Q: What does ML-DFT-r2SCAN give for a neutral Ni vacancy in Ta4Ni9Cu3 in Pmm2 (Ni-rich)?
A: The E_f is 1.62 eV.